# ML estimates for known or invented materials

ML-r²SCAN gives the (010) face of ErSiBO5 [#14] (from the bulk band edges) (remark: 4f levels left out) an ionization potential of 8.0 eV.
ML-r²SCAN gives a stack with a mixed oxide of actinium (75%) and indium (25%) between amorphous SiO2 and amorphous HfO2 (remark: a learned potential made the glass; this method failed a lab check; the HfO2 is largely crystalline) a threshold shift of -0.55 V.
ML-r²SCAN+rVV10 gives the (111) surface of AlPaCl8 [Cmce] an ionization potential of 8.0 eV.
ML-r²SCAN+U predicts that SrCu3Hf4O12 [#204] has a shear modulus of 108 GPa.
ML-r²SCAN+rVV10 with HSE06 band edges predicts that ML SnO on a Zr(10-10) electrode (remark: this method failed a lab check) has an electron barrier of 1.9 eV.
ML-r²SCAN+rVV10 with HSE06 band edges predicts that fluorine incorporated on the oxygen sublattice in C6H5K2NaO7 [#2] (remark: further charges may be stable) has a transition level above valence band (0/-1) of 3.6 eV.
ML-r²SCAN predicts that Rh4InAs3 [#6] has a plasma frequency of 3.0 eV.
ML-r²SCAN+rVV10 gives Sr2MgAs2 [#72] a mean electron effective mass of 0.4 electron masses.
ML-r²SCAN with HSE06 band edges gives a PtSn4/3C-SiC(110) stack (remark: this method failed a lab check) an electron barrier of 0.7 eV.
ML-r²SCAN+rVV10 predicts that amorphous Si74B19Al7 oxide (remark: a learned potential made the glass) has a formation energy of -2.9 eV/atom.
ML-r²SCAN gives MgZrZnAl [#47] a formation energy of -0.3 eV per atom.
ML-r²SCAN gives YNi2In [#51] a resistivity at 300 K of 21 μΩ cm.
ML-r²SCAN predicts that Ba2MnAl2InSi2 [C2] has a formation energy of -0.4 eV per atom.
ML-HSE gives Ag2Al2TeS3 [C2] a predicted band gap of 2.6 eV.
an ML model of a learned potential gives non-crystalline S56Te22As22 a density of 3.6 g/cm³.
ML-r²SCAN gives the (10-11) face of AlSi2 [#181] a work function of 4.5 eV.